None of the values below was calculated or measured; each is a machine-learned estimate of what the named method would yield. Some random noise has been added.

Our ML-estimated HSE06 estimate of the complex binding energy (sum of the two neutral formation energies minus that of the neutral pair) for the 1NN complex of the Ag-on-Si substitution with a single Cd atom replacing Si in SiGe is 0.20 eV.
Q: What is the ML-estimated HSE06 neutral complex binding energy for an interstitial Fe atom and Fe at an interstitial site on neighbouring sites in germanium? A: 1.9 eV.
Using ML-estimated HSE06, we find that the total vacancy-dopant binding energy for the Al3MgV complex in Si (Fd-3m) (remark: all defects neutral) is 5.25 eV.
The value we adopt for the ML-estimated HSE06 stepwise interstitial binding energy of a single Sn2V defect in Ge after capturing a single H interstitial (remark: all defects neutral) is 1.9 eV.
This section concerns a monovacancy with three Sb substituted in its first shell in silicon after capturing an extra Cr atom between lattice sites (remark: all defects neutral), whose interstitial-to-cluster binding energy in ML-estimated HSE06 is 1.8 eV.
